- trigonal PdAgLiF6 (P-31c): ML-r2SCAN shifted to the HSE06 gap onset of direct absorption at 1 per μm 2.32 eV